Estimates from a network trained on simulations (not simulated directly):

ML-r2SCAN meta-GGA run on ZnNiZr in P-62m, No. 189, (11-21)-oriented surface finished: E_ad of H using r²SCAN = -1.0 eV
ML-HSE06 with spin–orbit coupling run on AlAs/Si1−xGex (x = 0.75) heterojunction, strained to Al0.3125Ga0.6875As (001) (remark: this method failed a lab check) finished: valence band discontinuity ΔE_v (positive if higher in AlAs) = -1.0 eV
an ML model of a learned potential run on amorphous Ga2O3-SrO (42.5 mol% SrO, balance Ga2O3) finished: mass density ρ_m = 4.2 g cm⁻³
ML-r2SCAN+rVV10 run on bilayer LiGaAs2S6 (remark: this method failed a lab check) finished: work of separation = 0.25 J/m^2